the TaIr₃/ZnTe (110) contact was studied in ML-r2SCAN, where its specific interface energy γi equals 1.6 J/m2.